# A fitted model's guesses for real and hypothetical materials (not simulated directly)

We ran ML-r2SCAN on PbCaF6 [R-3, #148] and found that its static dielectric constant is 5.6.
We ran ML-r²SCAN with HSE06 band edges on Lu3Si5 in contact with gallium nitride (000-1) (remark: this method failed a lab check) and found that its electron barrier is 0.0 eV.
We ran ML-r²SCAN+rVV10 with HSE06 band edges on Se-site Sn (Sn_Se) in Te2Se [P63mc, #186] (in the growth that favours it most) (remark: further charges may be stable) and found that its formation energy with Fermi level in mid gap is 1.0 eV.
When monolayer zirconium trisulfide in contact with vanadium ditelluride is calculated with ML-r²SCAN+rVV10, the unrelaxed work of separation is 0.3 J/m².
We ran ML-r2SCAN on BeSn on amorphous ZrO2 (remark: a learned potential made the glass) and found that its unrelaxed work of separation is 2.0 J/m².
We ran ML-r²SCAN+rVV10 on Ca3Zn3As2PF3 [Cmc21, #36] and found that its estimated band gap is 1.5 eV.
We ran ML-r2SCAN on the (100) surface of VO(SO4) [C2] and found that its surface energy is 0.6 J/m2.
We ran ML-rev-vdW-DF2 on TlLaSe2 [R-3m] and found that its estimated band gap is 1.5 eV.
When a-B0.71La0.22Y0.07O0.913N0.391 is calculated with ML-r²SCAN+rVV10 (remark: a learned potential made the glass), the density is 3.8 g/cm³.
We ran ML-r²SCAN+rVV10 on amorphous As15Ge24Al13Te48 (remark: a learned potential made the glass) and found that its formation energy is -0.1 eV/atom.
When Al0.1875Ga0.8125As0.75Sb0.25/Al0.625Ga0.375As0.375Sb0.625, coherently strained to (001)-oriented GaSb is calculated with ML-HSE06+SOC (remark: this method failed a lab check), the electron barrier from the first layer into the second is 0.7 eV.
When a F-site vacancy (V_F) in ZnNaTeF [P4/nmm, #129] is calculated with ML-HSE06 (remark: further charges may be stable), the transition level above valence band (0/-1) is 2.1 eV.
We ran ML-r²SCAN+rVV10 with HSE06 band edges on iridium(111) on lanthanum gallate (010) and found that its electron barrier is 3.0 eV.
When Pt2Cu8Mn [C2/m, #12] is calculated with ML-r2SCAN, the estimated band gap is 0.0 eV.
When TiV2C3 [Fm-3m, #225] is calculated with ML-r2SCAN, the shear modulus is 226 GPa.
We ran ML-r2SCAN on the (1 3 0) facet of Ti5N2 [C2/c, #15] and found that its work function is 3.4 eV.
When HfSn3O5 [Pca21, #29] is calculated with ML-r²SCAN+rVV10, the electron effective mass is 0.7 m_e.
We ran ML-RPBE on the (100) surface of MgRhIr2B [P4/mmm] and found that its adsorption energy of C by RPBE is 1.3 eV.
We ran ML-r²SCAN+rVV10 on Im-3m Ta(110) on Pnma Nb2C(011) (remark: this method failed a lab check) and found that its work of separation is 4.4 J/m².
We ran ML-r²SCAN+rVV10 on Bi2TeBr [R-3m, #166] and found that its bulk modulus is 26 GPa.
When the (1 1 1) facet of AlP2O6F [C2/c, #15] (from the bulk band edges) is calculated with ML-r2SCAN, the ionization potential is 9.4 eV.
When a-Sn27Sb38Te35 is calculated with ML-r²SCAN with HSE06's shift (remark: a learned potential made the glass; this method failed a lab check), the estimated Tauc gap is 0.3 eV.
We ran ML-r²SCAN+rVV10 on Ge16H4N2Te2F6 [P-1, #2] and found that its hole mass is 0.6 m_e.
When the (1 1 1) facet of AgRuSbO6 [C2/c, #15] is calculated with ML-r²SCAN+rVV10, the surface energy is 0.9 J/m2.
When Na2Nb4O5(OH)4 [Pbcn] is calculated with ML-r2SCAN, the hole mass is 4 m_e.
When orthorhombic iridium monosilicide (011) on a rhombohedral gallium fluoride (01-12) substrate is calculated with ML-r²SCAN+rVV10 with HSE06 band edges (remark: this method failed a lab check), the electron barrier is 1.3 eV.
We ran ML-r²SCAN+rVV10 on Sr3AlGeP4 [Pnnm, #58] and found that its bulk modulus is 54 GPa.
When monolayer platinum diselenide in contact with nickel(100) is calculated with ML-r²SCAN+rVV10 with HSE06 band edges (remark: this method failed a lab check), the electron barrier is 1.1 eV.
We ran ML-HSE06 on the (0 0 1) facet of Mg2Zn2TeSe3 [Cmme, #67] (from the bulk band edges) and found that its ionization potential is 6.7 eV.
When amorphous 78P2O5·22Al2O3 is calculated with ML-r²SCAN with HSE06's shift (remark: a learned potential made the glass; this method failed a lab check), the estimated Tauc gap is 7.5 eV.
When BaTiO3/Ca0.5Pb0.5SnO3 on SrTiO3(001) is calculated with an ML model of a dielectric-dependent hybrid+SOC (remark: this method failed a lab check), the hole barrier from the first layer into the second is -0.6 eV.
We ran ML-r2SCAN on MgTi2Co7Ir3 [I4mm, #107] and found that its plasma frequency is 3.3 eV.